Crystal & Symmetry & Method & Predicted band gap [eV] \\
\hline
Sr$_{16}$AcTa$_{7}$Sc$_{7}$PaO$_{48}$ & P$\bar{1}$ & ML-hybrid DFT (HSE06) & 5.03 \\
AlGeTaO6 & Pbcn & ML-hybrid DFT (HSE06) & 4.67 \\
RbGeF$_{3}$ & R3m & ML-hybrid DFT (HSE06) & 4.90 \\
ordered Cs$_{0.5}$Rb$_{0.5}$F & P6$_{3}$/mmc & ML-hybrid DFT (HSE06) & 7.32 \\